Values estimated by a neural network for real and hypothetical materials (not calculations):

Compound	Symmetry	Theory	Result
Na5O5Br	Pmn21	ML-DFT-r2SCAN	elastic anisotropy (universal index) 0.29
Zr₂Ni₃In	P6₃/mmc, No. 194	ML-DFT-r2SCAN	CIELAB lightness 81.2